{"compound": "Mn2AuAl3", "space_group": "P6_3/mmc, hexagonal", "method": "ML-r²SCAN", "g(EF) [per eV per atom]": 0.326}
{"compound": "Hf2MgSmC", "space_group": "P4/mmm, tetragonal", "method": "ML-r²SCAN", "reflectance R(λ_dip) [%]": 42.9}